| Crystal | Space group | Theory | Effective mass of the electron polaron [mₑ] |
|---|---|---|---|
| Ag₃ZnNa₄H₁₂N₃ | C2, monoclinic | ML-DFT-r2SCAN | 0.77 |